Surrogate-model predictions

When the Y–Cl complex (Y_Al–Cl_i) in alpha-aluminium oxide (space group R-3c) is calculated with estimated HSE06 (remark: shallow levels aren't counted), the double donor level (+2/+1) above Ev is 0.5 eV.